These calculated values have been blurred a little, so none is exact.

System: diffusion of nitrogen-site carbon via nitrogen vacancies in TiN; functional: approximate r2SCAN; highest solute-jump saddle-point energy E_sp: about 4.7 eV.
For the Sb-for-Si substitution at plane 3, site 2 (4-fold coordinated by Si) in a-Ti₀.₆₂Si₀.₃₈-on-Si contact sample 2, we find the approximate r2SCAN (VASP, relaxed, force limit: 0.01) E_seg (bulk → site) to be about -0.24 eV.
Here the VBO (Cu₂MgSiSe₄ − CuInS₂) for the Cu₂MgSiSe₄(010)/copper indium sulfide (101) interface is given by approximate r2SCAN+rVV10 with HSE06 band edges as 0.1 eV.
The approximate r2SCAN (VASP, on a learned potential's structure, mesh ang: 32) prediction for the ΔE_seg per defect of a Σ11(113) iridium boundary with its compressed lattice site occupied by P solute is -1.5 eV.
Approximate PBE0 predicts the transition level (3+/1+) above E_v for sulfur on the oxygen site paired with hydrogen at an interstitial site in monoclinic HfO₂ (remark: a level of S_O–H_i may be missing) to be about 2.0 eV.
Here the VBO (GaAs₀.₁₈₇₅P₀.₈₁₂₅ − AlP) for GaAs0.1875P0.8125/AlP on AlP(001) is given by approximate HSE06 + spin-orbit coupling as about 0.61 eV.
For hafnium on the aluminum site paired with strontium on the lanthanum site in rhombohedral LaAlO₃ (R3̄c), the donor level (1+/0) above E_v at the approximate HSE06 level of theory is about 0.2 eV.
The approximate r2SCAN+rVV10 value of the ideal work of separation (W_sep) for Pnma Ni2Si(001) on Fm-3m ThGe(100) is 2.80 J/m^2.
With exchange and correlation described by approximate r2SCAN, the minimum energy found with respect to the nearest pair for charge -1 and defect–defect distance 5.08 Å for niobium on the molybdenum site paired with selenium on the sulfur site in 2H-MoS₂ is 0.0 eV.
The value we adopt for the approximate r2SCAN E_mig within the (0 0 1) plane of diffusion of aluminum-site germanium via aluminum vacancies in rhombohedral Al₂O₃ (R3̄c, corundum, q = -2) is 2.59 eV.
Density functional theory with approximate r2SCAN puts the ΔE_m for 3D migration for C migration by the interstitial mechanism in SiO2 (P3221, α-quartz, charge 0) (remark: The r2SCAN search in 72 sites also met a path whose top is at only about 2.5 eV; The lowest form's or the saddle's largest moves, in the smaller cell and then in HSE06, add up to over 0.8 Å, so HSE06's value is less sure) at about 3.4 eV.
Approximate HSE06 predicts the binding energy of the complex (Al_{Si}¹⁻ + Hᵢ¹⁺ -> (Al_{Si}-Hᵢ)⁰, positive means attraction) for Al on Si's site next to interstitial H in beta-Si3N4 (P63/m) to be about 0.75 eV.
Approximate r2SCAN ΔE_seg per defect for the Co Σ19(331) GB with B_Co at the loose site: -1.27 eV.
Going by approximate HSE06 + spin-orbit coupling, the E_seg (bulk → site) for the Al-doped a-Ti₀.₅₀Si₀.₅₀/Si contact (sample 15, dopant on Si site 4 in the film, coordination 6 Ti + 2 Si) should be about -1.2 eV.
Our approximate HSE06 estimate of the relative energy when substituting for Si in the bulk-like region of Si (main interface site = 0) for a substitutional Be impurity (Ge or Si site) at the Si₀.₇₅Ge₀.₂₅-on-Si(110) interface (1.19×10¹⁴ per cm²) (remark: the alloy is an ordered stand-in) is 0.30 eV.
Applied to oxygen on the nitrogen site in AlN, approximate PBE0 gives the metastable acceptor level (0/1−) above E_v as about 5.7 eV.
At the approximate r2SCAN (VASP, relaxed) level, the electron SBH shift for the Ga-for-Si substitution at plane 3, site 1 (4-fold coordinated by Si) in a-Ti₀.₅₀Si₀.₅₀-on-Si contact sample 1 is 0.1 eV.
Method: approximate r2SCAN+rVV10 with HSE06 band edges; property: n-type Schottky barrier; structure: P63/mmc Zr3Al3C5(0001) on P63/mmc BN(0001) (remark: this method failed a lab check: a barrier's change between two metals on one substrate); value: about 3.18 eV.
